crystal; theory; remark; electron barrier [eV]
MoB/O-terminated diamond(110) Schottky junction; ML-r2SCAN with HSE06 band edges; this method failed a lab check; 3.3